Estimated by a model fitted to DFT

{"formula": "hexagonal Zr3Al3C5 (0001) on top of cubic Co2MnSi (111)", "xc": "ML-estimated r2SCAN+rVV10", "ideal work of separation (W_sep) [J/m2]": 3.42}
{"formula": "trigonal Ce2N2Se (01-11) on top of rhombohedral NaInS2 (10-14)", "xc": "ML-estimated r2SCAN+rVV10", "ideal work of separation (W_sep) [J/m2]": 1.02}
{"formula": "hexagonal BeO (11-20) on top of cubic PbTe (110)", "xc": "ML-estimated r2SCAN+rVV10", "ideal work of separation (W_sep) [J/m2]": 0.41}
{"formula": "Pnma Ru2Si(100) on P63/mmc Re(0001)", "xc": "ML-estimated r2SCAN+rVV10", "ideal work of separation (W_sep) [J/m2]": 5.07}
{"formula": "rhombohedral LiPb (01-12) on top of monoclinic MoO2 (100)", "xc": "ML-estimated r2SCAN+rVV10", "ideal work of separation (W_sep) [J/m2]": 1.49}
{"formula": "orthorhombic IrSi (010) on top of cubic ZrMo2 (111)", "xc": "ML-estimated r2SCAN+rVV10", "ideal work of separation (W_sep) [J/m2]": 4.88}
{"formula": "cubic TaC (100) on top of cubic ZrRu (110)", "xc": "ML-estimated r2SCAN+rVV10", "ideal work of separation (W_sep) [J/m2]": 3.35}
{"formula": "Zr(0001) on Zr-ended SrZrO3(101) (orthorhombic perovskite structure)", "xc": "ML-estimated r2SCAN+rVV10", "remark": "this method failed a lab check: a work of adhesion's change between two substrates", "separation work [J/m2]": 2.02}
{"formula": "R-3m MoB2(10-11) on I4/mmm MoSi2(001)", "xc": "ML-estimated r2SCAN+rVV10", "ideal work of separation (W_sep) [J/m2]": 3.86}
{"formula": "cubic Ir3Ge7 (110) on top of rhombohedral RbIO3 (11-20)", "xc": "ML-estimated r2SCAN+rVV10", "remark": "this method failed a lab check: work of separation", "ideal work of separation (W_sep) [J/m2]": 0.9}
{"formula": "Sr (001) in contact with baddeleyite-structured ZrO2 (111)", "xc": "ML-estimated r2SCAN+rVV10", "remark": "this method failed a lab check: a work of adhesion's change between two substrates", "separation work [J/m2]": 0.83}
{"formula": "rhombohedral B (01-12) on top of orthorhombic Sr2Ge (100)", "xc": "ML-estimated r2SCAN+rVV10", "ideal work of separation (W_sep) [J/m2]": 2.02}
{"formula": "Ce (111) in contact with TiN (001)", "xc": "ML-estimated r2SCAN+rVV10", "remark": "this method has passed no lab check, and failed one on pairs that react", "separation work [J/m2]": 2.2}
{"formula": "cubic LaRh2 (110) on top of tetragonal V5Si3 (110)", "xc": "ML-estimated r2SCAN+rVV10", "ideal work of separation (W_sep) [J/m2]": 4.03}
{"formula": "tetragonal Hf2Si (001) on top of hexagonal SrPd5 (0001)", "xc": "ML-estimated r2SCAN+rVV10", "ideal work of separation (W_sep) [J/m2]": 5.02}
{"formula": "R-3m RbLuSe2(11-20) on P63/mmc GaS(0001)", "xc": "ML-estimated r2SCAN+rVV10", "ideal work of separation (W_sep) [J/m2]": 0.25}
{"formula": "tetragonal CuAl2 (110) on top of cubic Na2Se (111)", "xc": "ML-estimated r2SCAN+rVV10", "remark": "this method failed a lab check: work of separation", "ideal work of separation (W_sep) [J/m2]": 0.92}
{"formula": "tetragonal InGaSb2 (100) [zincblende (110)] on top of tetragonal CuAlS2 (110)", "xc": "ML-estimated r2SCAN+rVV10", "ideal work of separation (W_sep) [J/m2]": 0.33}
{"formula": "tetragonal NbPd3 (101) on top of cubic SrTe (100)", "xc": "ML-estimated r2SCAN+rVV10", "remark": "this method failed a lab check: work of separation", "ideal work of separation (W_sep) [J/m2]": 1.4}
{"formula": "hexagonal AlB2 (10-11) on top of tetragonal CrO2 (110)", "xc": "ML-estimated r2SCAN+rVV10", "ideal work of separation (W_sep) [J/m2]": 2.82}
{"formula": "Pb (001) in contact with ZrSiO4 (100)", "xc": "ML-estimated r2SCAN+rVV10", "remark": "this method failed a lab check: a work of adhesion's change between two substrates", "separation work [J/m2]": 0.45}
{"formula": "cubic Ac (111) on top of cubic V3Ge (111)", "xc": "ML-estimated r2SCAN+rVV10", "ideal work of separation (W_sep) [J/m2]": 2.76}
{"formula": "P21/c TaON(111) on Fm-3m NaCl(100)", "xc": "ML-estimated r2SCAN+rVV10", "ideal work of separation (W_sep) [J/m2]": 0.44}
{"formula": "cubic Li2S (111) on top of cubic BaSnO3 (100)", "xc": "ML-estimated r2SCAN+rVV10", "ideal work of separation (W_sep) [J/m2]": 1.18}
{"formula": "orthorhombic Cr3C (001) on top of hexagonal HfB2 (0001)", "xc": "ML-estimated r2SCAN+rVV10", "ideal work of separation (W_sep) [J/m2]": 6.54}
{"formula": "cubic VTc (111) on top of cubic Pd (111)", "xc": "ML-estimated r2SCAN+rVV10", "ideal work of separation (W_sep) [J/m2]": 4.8}
{"formula": "orthorhombic Nb5B6 (010) on top of tetragonal MoO2 (100)", "xc": "ML-estimated r2SCAN+rVV10", "ideal work of separation (W_sep) [J/m2]": 3.3}
{"formula": "P63/mmc V2AlC(10-10) on Fm-3m TaC(100)", "xc": "ML-estimated r2SCAN+rVV10", "ideal work of separation (W_sep) [J/m2]": 1.62}
{"formula": "cubic Co2FeAl (100) on top of cubic TaC (100)", "xc": "ML-estimated r2SCAN+rVV10", "ideal work of separation (W_sep) [J/m2]": 3.14}
{"formula": "cubic LaSn3 (110) on top of tetragonal In (001)", "xc": "ML-estimated r2SCAN+rVV10", "ideal work of separation (W_sep) [J/m2]": 1.23}
{"formula": "hexagonal LaGa2 (0001) on top of rhombohedral InGaZnO4 (11-20)", "xc": "ML-estimated r2SCAN+rVV10", "remark": "this method failed a lab check: work of separation", "ideal work of separation (W_sep) [J/m2]": 2.83}
{"formula": "Cmce CoGe2(111) on F-43m CdS(110)", "xc": "ML-estimated r2SCAN+rVV10", "remark": "this method failed a lab check: work of separation", "ideal work of separation (W_sep) [J/m2]": 1.07}